A fitted model's guesses for known or invented materials.

Calculations on PdAg$_{3}$Cu$_{3}$Cl$_{8}$ (Pbcn, orthorhombic) (temperature: 300) with ML-r2SCAN meta-GGA yield an average lattice thermal conductivity κ$_{L}$ at 300 K without isotope scattering (Boltzmann transport equation, r2SCAN) of 0.46 W/m·K.